ML estimates for known or invented materials.

MoOsIrPt (P2/m), (11-1) slab / ML-r²SCAN / surface energy: 2.80 J/m^2
Li solute in Ag at 550 K / ML-r²SCAN / ΔG_seg (bulk → GB): -0.09 eV
Ru2NbIn (Fm-3m), (111) surface / ML-r²SCAN / surface energy: 2.79 J/m^2
BaGa2GeTe5 (Pm), (101) slab / ML-r2SCAN+rVV10 / surface energy: 0.36 J/m^2
GaAs0.6875P0.3125/Si0.34375Ge0.65625, (110) orientation, at the in-plane lattice constant of GaAs / ML-HSE06 with spin–orbit coupling (remark: this method failed a lab check) / valence band offset of GaAs0.6875P0.3125 with respect to Si0.34375Ge0.65625: -0.43 eV
Cd (0001)/N-terminated tungsten carbide-type TaN (0001) interface / ML-r2SCAN+rVV10 (remark: this method failed a lab check) / interface separation energy: 1.66 J/m^2
Pt (111) contact to SnO monolayer / ML-r2SCAN+rVV10 with HSE06 band edges (remark: this method failed a lab check) / n-SBH: 1.79 eV
NiAl on CdTe(110) / ML-r²SCAN / interfacial energy: 1.34 J/m^2
Mg2PtGa3 (Cmcm) / ML-r²SCAN / free-carrier plasma frequency: 4.76 eV
Ca0.5Pb0.5TiO3/K0.5Na0.5TaO3, (001) orientation, at the in-plane lattice constant of NaNbO3 / an ML model of a dielectric-dependent hybrid with spin–orbit coupling (remark: this method failed a lab check) / conduction band offset of K0.5Na0.5TaO3 with respect to Ca0.5Pb0.5TiO3: 0.15 eV
Fe2Ge4O11 (P-1) / ML-HSE / estimated band-gap energy: 4.02 eV
monolayer WSSe (Se side down) on Os(0001) / ML-r2SCAN+rVV10 / ideal work of separation (unrelaxed): 1.15 J/m^2
Mg7Ni3O10 (Pmmn) / ML-HSE / estimated band-gap energy: 5.00 eV
ScNi2Ga/InP (001) Schottky contact / ML-r2SCAN with HSE06 band edges (remark: this method failed a lab check) / n-SBH: 0.08 eV
amorphous Al66Sr29Si5 oxide / ML-r2SCAN with HSE06's shift (remark: a learned potential made the glass; this method failed a lab check) / estimated E_g (Tauc): 5.37 eV
a-Ca–Al–O (35.3 at.% Ca, 11.8 at.% Al and 52.9 at.% O) / ML-r2SCAN+rVV10 (remark: a learned potential made the glass) / mass density ρ_m: 2.94 g/cm³
InVTe4 (C2/m) / ML-r2SCAN+rVV10 / G-modulus: 13.8 GPa
In0.5625Ga0.4375Sb/AlAs0.625Sb0.375, (001) orientation, at the in-plane lattice constant of GaSb / ML-HSE06 with spin–orbit coupling (remark: this method failed a lab check) / valence band offset of In0.5625Ga0.4375Sb with respect to AlAs0.625Sb0.375: 0.76 eV
LiSb(PO4)2 (C2/m) / ML-r²SCAN / electron effective mass: 0.91 mₑ
Sr7Zr(AcO3)6 (R-3), neutral missing actinium atom, Ac-rich / ML-r²SCAN / formation energy: 11.61 eV
a-SiAsSeS (atomic ratio Si:As:Se:S = 11:28:4:57) / ML-r2SCAN+D3 (remark: a learned potential made the glass) / E_form: -0.25 eV atom⁻¹
a-SbSe (atomic ratio Sb:Se = 42:58) / ML-r2SCAN+D3 (remark: a learned potential made the glass) / E_form: -0.18 eV atom⁻¹
YPdSb2 (P4/nmm), (001) slab / ML-r²SCAN / E_vac − E_F: 4.78 eV
Ni2Ga3/ZnO (000-1) Schottky contact / ML-r²SCAN / interfacial energy: 1.30 J/m^2